Properties predicted by machine learning for materials that may not exist

## Rb3Ba3Ca2Br3Cl10 (P-1)
ML-r2SCAN+rVV10 results
conduction-band effective mass: 0.54 mₑ